Estimates for ideal, clean interfaces

* Pm-3m ScPd3(100) on P63/mmc Mg(0001): estimated r²SCAN+rVV10 work of separation 3.18 J/m²